InPdBiS₄ in Pca2₁, orthorhombic
functional: ML-r2SCAN+rVV10
estimated lowest direct bandgap: 0.9 eV

Ba₅Re₅O₁₄ in P3̄m1, trigonal
functional: ML-r2SCAN+U
estimated lowest direct bandgap: 0.7 eV